# Surrogate-model predictions for known or invented materials (not calculations)

Crystal	Space group	Functional	Remark	Result
SrTaTeO6	P-31c	ML-r²SCAN	-	DOS at E$_F$ 0.242 per eV per atom
Ti3PdB4	Pmmm	ML-r²SCAN	-	Im ε$_{inter}$ at ħω = 1.25 eV 29.0
TlCu(TeO4)(OH)	P21/m	ML-r2SCAN+rVV10	-	vibrational free energy F$_{vib}$ at T = 600 K -47 meV/atom
Al1 Rh1 Sc2	P4/mmm	ML-r²SCAN	probably metallic, and in good metals electrons carry most of the heat	minimum lattice contribution to the thermal conductivity 0.93 W/m·K